Estimated by a model fitted to DFT

K(110) in contact with Ta-terminated TaN(10−11) (tungsten carbide type) / ML-r2SCAN+rVV10 (remark: this method has passed no lab check, and failed one on pairs that react) / reversible work per unit area to separate the interface into two free surfaces: 0.95 J m-2
Pm-3m YZn(110) with a C2/m CoGe(100) overlayer / ML-r2SCAN+rVV10 / work per unit area to separate the interface into two free surfaces: 3.58 J m-2
Ba(110) in contact with FeSi-type RhSi(110) / ML-r2SCAN+rVV10 (remark: this method has passed no lab check, and failed one on pairs that react) / reversible work per unit area to separate the interface into two free surfaces: 2.07 J m-2
R-3m Ba2PCl(10-14) with a Pnma Li3PO4(100) overlayer / ML-r2SCAN+rVV10 / work per unit area to separate the interface into two free surfaces: 0.77 J m-2
I-42m Zr3GeO8(101) with an Im-3m Nb(110) overlayer / ML-r2SCAN+rVV10 (remark: this method failed a lab check: work of separation) / work per unit area to separate the interface into two free surfaces: 2.54 J m-2
P63/mcm Nb5N6(10-10) with a Cmcm ZrGe2(010) overlayer / ML-r2SCAN+rVV10 / work per unit area to separate the interface into two free surfaces: 3.98 J m-2
I4/mmm Ca4Bi2O(001) with a Pm-3m LaPb3(110) overlayer / ML-r2SCAN+rVV10 (remark: this method failed a lab check: work of separation) / work per unit area to separate the interface into two free surfaces: 0.78 J m-2
Fm-3m HfB12(111) with an Im-3m K(110) overlayer / ML-r2SCAN+rVV10 / work per unit area to separate the interface into two free surfaces: 1.71 J m-2
P4/nmm SrHCl(001) with a P-43m Cu3NbSe4(100) overlayer / ML-r2SCAN+rVV10 / work per unit area to separate the interface into two free surfaces: 0.56 J m-2
P213 OsSi(110) on F-43m Li2AgSb(110) / ML-r2SCAN+rVV10 / work per unit area to separate the interface into two free surfaces: 1.94 J m-2
P-3m1 BaMg2Bi2(10-11) with a Fm-3m Pt(111) overlayer / ML-r2SCAN+rVV10 (remark: this method failed a lab check: work of separation) / work per unit area to separate the interface into two free surfaces: 1.87 J m-2
Pm-3m NiAl(110) with an Im-3m Fe(100) overlayer / ML-r2SCAN+rVV10 / work per unit area to separate the interface into two free surfaces: 3.61 J m-2
Fm-3m SrSe(100) with a Fd-3m SrPd2(100) overlayer / ML-r2SCAN+rVV10 (remark: this method failed a lab check: work of separation) / work per unit area to separate the interface into two free surfaces: 0.97 J m-2
R-3m Ca2PI(10-14) with an Im-3m Na(100) overlayer / ML-r2SCAN+rVV10 (remark: this method failed a lab check: work of separation) / work per unit area to separate the interface into two free surfaces: 0.32 J m-2
I-43d Bi4Ge3O12(110) with a Pnma TiSi(110) overlayer / ML-r2SCAN+rVV10 (remark: this method failed a lab check: work of separation) / work per unit area to separate the interface into two free surfaces: 1.86 J m-2
P63/mmc Pt2B(0001) with an Imm2 Cu2SnTe3(010) overlayer / ML-r2SCAN+rVV10 / work per unit area to separate the interface into two free surfaces: 1.69 J m-2
Fm-3m ScS(100) with a P-6m2 WC(10-11) overlayer / ML-r2SCAN+rVV10 / work per unit area to separate the interface into two free surfaces: 2.79 J m-2
Cmcm YSi(001) on Fd-3m LuIr2(110) / ML-r2SCAN+rVV10 / work per unit area to separate the interface into two free surfaces: 3.42 J m-2
P63mc MoN(10-10) with a P4/mmm TiAlN2(001) [rock salt (100)] overlayer / ML-r2SCAN+rVV10 / work per unit area to separate the interface into two free surfaces: 3.63 J m-2
Pm-3n W(100) with a P4/nmm TaMoN(001) overlayer / ML-r2SCAN+rVV10 / work per unit area to separate the interface into two free surfaces: 3.59 J m-2
R-3m Ba2NF(10-14) on Fm-3m PrN(100) / ML-r2SCAN+rVV10 / work per unit area to separate the interface into two free surfaces: 0.85 J m-2
R-3c CaCO3(10-14) on Pnma Sr2Si(001) / ML-r2SCAN+rVV10 / work per unit area to separate the interface into two free surfaces: 0.81 J m-2
P-3m1 Cs2PtC2(10-10) with a F-43m LiZnP(110) overlayer / ML-r2SCAN+rVV10 / work per unit area to separate the interface into two free surfaces: 0.32 J m-2
I4/mcm W2B(101) with an I4/mcm CoSn2(110) overlayer / ML-r2SCAN+rVV10 / work per unit area to separate the interface into two free surfaces: 3.4 J m-2
R-3m KLaTe2(0001) with a F-43m CdTe(111)A overlayer / ML-r2SCAN+rVV10 / work per unit area to separate the interface into two free surfaces: 0.38 J m-2
Fddd Ag2SO4(001) with a P-6m2 NbN(10-10) overlayer / ML-r2SCAN+rVV10 (remark: this method failed a lab check: work of separation) / work per unit area to separate the interface into two free surfaces: 1.15 J m-2
Pm-3m NiAl(110) on Pbcn V2C(110) / ML-r2SCAN+rVV10 / work per unit area to separate the interface into two free surfaces: 4.12 J m-2
Pm-3m Sc3InN(100) on I41/amd Mo2N(001) / ML-r2SCAN+rVV10 / work per unit area to separate the interface into two free surfaces: 4.42 J m-2
Cmcm ZrSi(010) on I4/mmm NbGa3(001) / ML-r2SCAN+rVV10 / work per unit area to separate the interface into two free surfaces: 3.99 J m-2
Fm-3m Ag(100) with a P-6m2 WC(10-11) overlayer / ML-r2SCAN+rVV10 / work per unit area to separate the interface into two free surfaces: 2.7 J m-2
Fm-3m ScSe(100) with a P4/mmm MnPd(001) overlayer / ML-r2SCAN+rVV10 / work per unit area to separate the interface into two free surfaces: 2.41 J m-2
F-43m GaP(100) with an I41/a SrWO4(001) overlayer / ML-r2SCAN+rVV10 / work per unit area to separate the interface into two free surfaces: 0.82 J m-2